Ge3Se in Cmcm, No. 63, neutral selenium vacancy, selenium chemical potential at its upper limit by ML-r²SCAN => defect formation enthalpy ΔHf 2.30 eV
SrB2O4 in Pm-3n, No. 223, boron vacancy, under the most favorable growth conditions for the defect by ML-r2SCAN with HSE06 band edges (remark: further charges may be stable) => defect formation energy E^f for a mid-gap Fermi level 2.99 eV
ordered K0.5Li0.5SiAgS3 in P-1, No. 2 by ML-r2SCAN+rVV10 => shear modulus 12.7 GPa
ZrLi2O3 (111) in Cmmm, No. 65 by ML-r²SCAN => IP 5.64 eV
tellurium(10-10) grown on yttrium oxide (110) by ML-r2SCAN+rVV10 (remark: this method failed a lab check) => ideal work of separation (W_sep) 0.50 J/m2
Zn solute in hcp Co at 750 K by ML-r²SCAN => segregation free energy at grain boundaries (ΔF_seg) -0.13 eV
In2V (101) in Immm, No. 71 by ML-r²SCAN => E_vac − EF 4.19 eV
Rh3InSn in P-4m2 by ML-r²SCAN => plasma frequency 3.55 eV
RhZr2As (100) in P21/m, No. 11 by ML-r²SCAN => γ_surf 1.48 J/m2
LaScO3 in Pnma, N on O's site, in the growth that favours it most by ML-r2SCAN with HSE06 band edges (remark: further charges may be stable) => defect formation energy E^f for a mid-gap Fermi level 1.22 eV
ZnNa2S2 in P-1, No. 2, sulfur vacancy by ML-r2SCAN+rVV10 with HSE06 band edges (remark: further charges may be stable) => charge-state transition level (0/−1) referenced to the VBM 3.28 eV
Ca5P8 in C2/m, No. 12, arsenic replacing phosphorus, under the most favorable growth conditions for the defect by ML-r2SCAN with HSE06 band edges (remark: further charges may be stable) => defect formation energy E^f for a mid-gap Fermi level -0.03 eV